Estimates, from a fitted model

ML-estimated bulk modulus K [GPa]:
PbCrS3: 57
Ni2CoH6: 130
MoZrC2: 267
CrMg2O6Ta: 179
B5.4V0.6P (R-3m): 193
Ho5Cl4Si14: 69
Hf2Sm2O7: 175
Fe2ZrCr: 158
HfAl0.198I0.792: 42.5
Al3Ge (P6_3/mmc): 72
NiPb3Sb2O9: 105
Cd2TiBa3O7: 96
Y2Co3: 92
RhGdO3: 191
YbNdO3: 150
Cd3Ti4CaO12: 189
Fe4LiP12 (Im-3): 145
TiSrBa4P4O17: 70
Ni10CdP3: 183
Hf0.9Cu0.1: 107
Lu6Co7 (Pbam): 97
Dy2O7Zr2: 169
Fe0.61Mn0.39: 124
Nd0.8Pr0.2B5.87: 170